orthorhombic BaCaMgTe3 (Immm), V_{Ba} center, in the growth that favours it most by ML-r²SCAN with HSE06 band edges (remark: further charges may be stable) => defect formation energy with EF halfway between the VBM and CBM 0.66 eV
monoclinic AsBe2P3Si2 (C2), H_{i} center by an ML model of the study of a defect (r²SCAN, against HSE06's band edges) (remark: further charges may be stable) => ΔEf of the defect at midgap under optimal growth conditions for its formation 1.87 eV
monoclinic yttrium orthoarsenate (C2/m), F_{O} center, in the growth that favours it most by ML-r²SCAN with HSE06 band edges (remark: further charges may be stable) => defect formation energy with EF halfway between the VBM and CBM 1.11 eV
trigonal BaMgO2 (P3_121), H_{i} center by an ML model of the study of a defect (r²SCAN, against HSE06's band edges) (remark: further charges may be stable) => ΔEf of the defect at midgap under optimal growth conditions for its formation 0.81 eV
cubic Mn7O15Sc2 (Fd-3m), V_{Mn} center, in the growth that favours it most by ML-r²SCAN with HSE06 band edges (remark: further charges may be stable) => defect formation energy with EF halfway between the VBM and CBM 2.89 eV
orthorhombic Al3BiO6 (C222_1), V_{O} center, in the growth that favours it most by ML-r²SCAN with HSE06 band edges (remark: further charges may be stable) => defect formation energy with EF halfway between the VBM and CBM 2.37 eV
Cd2TeSe (P-4m2), N on Te's site, in the growth that favours it most by ML-r²SCAN+rVV10 with HSE06 band edges (remark: further charges may be stable) => defect formation energy with EF halfway between the VBM and CBM 2.86 eV
monoclinic Ba2BiLaO6 (C2/m), Ce_{Ba} center, in the growth that favours it most by ML-r²SCAN with HSE06 band edges (remark: further charges may be stable) => defect formation energy with EF halfway between the VBM and CBM 1.13 eV